ML-r2SCAN predicts that trigonal Zr2Pt3W in P321 has a shear modulus of 79 GPa.